# ML estimates for real and hypothetical materials (not first-principles results)

ML-r²SCAN+rVV10 run on amorphous C97Zr3 oxynitride with 48% N (remark: a learned potential made the glass) finished: density = 3.42 g/cm³
ML-r²SCAN+rVV10 run on amorphous K8Se85Te7 (remark: a learned potential made the glass) finished: density = 4.39 g/cm³
ML-r²SCAN+rVV10 run on glassy Se₀.₃₄Te₀.₃₂Sb₀.₂₂Ag₀.₁₂ (remark: a learned potential made the glass) finished: density = 5.92 g/cm³
ML-r²SCAN+rVV10 run on glassy In₀.₆₅Mg₀.₁₅Ga₀.₁₅Sn₀.₀₅O₁.₄₅ (remark: a learned potential made the glass) finished: density = 6.25 g/cm³
ML-r²SCAN+rVV10 run on glassy Te₀.₃₈Ta₀.₂₆Se₀.₂₃Ga₀.₁₃ (remark: a learned potential made the glass) finished: density = 7.15 g/cm³
ML-r²SCAN+rVV10 run on amorphous Si63Ti31B6 oxide (remark: a learned potential made the glass) finished: density = 2.54 g/cm³
ML-r²SCAN+rVV10 run on glassy Te₀.₆₁Ga₀.₂₃S₀.₁₆ (remark: a learned potential made the glass) finished: density = 5.11 g/cm³
ML-r²SCAN run on glassy Ni₀.₅₁B₀.₃₉Si₀.₁ (remark: a learned potential made the glass) finished: density = 6.84 g/cm³